# A fitted model's guesses for real and hypothetical materials (not simulated directly)

We ran ML-r2SCAN+SOC on AgCeO$_5$V (C2/c) and found that its valence spin splitting is 0.00 meV.

We ran ML-r2SCAN+SOC on CdC$_{12}$N$_2$H$_{10}$Cl$_2$ (P$\bar{1}$) and found that its valence spin splitting is 0.00 meV.

When Cs$_6$MnO$_{15}$Se$_4$ (Imm2) is calculated with ML-r2SCAN+SOC, the valence spin splitting is 0.02 meV.

We ran ML-r2SCAN+SOC on celsian (Al$_2$BaO$_8$Si$_2$) and found that its valence spin splitting is 0.00 meV.

We ran ML-r2SCAN+SOC on TlPrTe2 (R-3m) and found that its valence spin splitting is 0.00 meV.

We ran ML-r2SCAN+SOC on FrBaPH4 (Pm-3m) and found that its valence spin splitting is 0.00 meV.

We ran ML-r2SCAN+SOC on CaN$_6$O$_6$Ra$_2$Si$_6$ (R$\bar{3}$) and found that its valence spin splitting is 0.00 meV.

We ran ML-r2SCAN+SOC on Br$_2$Cl$_3$F$_3$Pu (C2/c) and found that its valence spin splitting is 0.00 meV.